tetragonal Sc3InGeAu (P4mm) was studied in ML-DFT-r2SCAN, where its elastic modulus c13 equals 68 GPa. Y2Rh3Al (R-3m) was studied in ML-DFT-r2SCAN, where its elastic modulus c13 equals 99 GPa. tetragonal FSc2Pt2 (I4/mmm) was studied in ML-DFT-r2SCAN, where its elastic modulus c13 equals 88 GPa. trigonal C14Ag8N6O4Pb (P-31m) was studied in ML-r2SCAN+rVV10, where its elastic modulus c13 equals 29 GPa. monoclinic SiAsSe (P2_1/c) was studied in ML-DFT-r2SCAN, where its elastic modulus c13 equals 11 GPa. Within ML-DFT-r2SCAN, hexagonal Ir3As7O19 (P6_3/m) is found to have an elastic modulus c13 of 27 GPa. BaAu(SO3)2 (C2/c) was studied in ML-DFT-r2SCAN, where its elastic modulus c13 equals 23 GPa. Within ML-DFT-r2SCAN, monoclinic Zn4CrGaAg4Rh2 (C2/m) is found to have an elastic modulus c13 of 89 GPa. Y12CrSb6As3Se6 (P2/m) was studied in ML-r2SCAN+rVV10, where its elastic modulus c13 equals 44 GPa. Within ML-DFT-r2SCAN, orthorhombic Ge2Au3 (Cmcm) is found to have an elastic modulus c13 of 88 GPa. C12H11ZnIN3O (P-1) was studied in ML-r2SCAN+rVV10, where its elastic modulus c13 equals 9 GPa. hexagonal ScPt2Zn3 (P6/mmm) was studied in ML-DFT-r2SCAN, where its elastic modulus c13 equals 104 GPa. SrMgCuGe2 (I-4m2) was studied in ML-DFT-r2SCAN, where its elastic modulus c13 equals 37 GPa. Within ML-DFT-r2SCAN, monoclinic RbBa2(OH)7 (C2/c) is found to have an elastic modulus c13 of 26 GPa. P-Cu2MoS4 was studied in ML-r2SCAN+rVV10 and r2SCAN, where its elastic modulus c13 equals 9 GPa. Within ML-DFT-r2SCAN, Sr4AgZn (P4/mmm) is found to have an elastic modulus c13 of 13 GPa.